# Predictions of a model fitted to DFT for possibly hypothetical materials (not first-principles results)

Task: estimate the ML model of a learned potential result for Si₀.₇₃La₀.₂₇O₁.₅₇₃N₀.₁₉₄ glass.
Answer: dens. 3.56 g cm⁻³

Task: estimate the ML-r2SCAN with HSE06 band edges result for a Rh-on-As antisite defect (Rh_As) in RhAsS₃ (Pnma, no. 62) (in the growth limit that most favours this defect) (remark: further charges may be stable).
Answer: defect formation energy E^f for a mid-gap Fermi level 1.10 eV

Task: estimate the ML-r2SCAN+U result for Mo₃I₆O₁₁ (P3̄m1, no. 164).
Answer: K_0 36.4 GPa

Q: What does ML-DFT (r2SCAN) give for a dilute Co solute in Cu (Fm-3m)?
A: The enthalpy of solution from the pure element is 0.53 eV.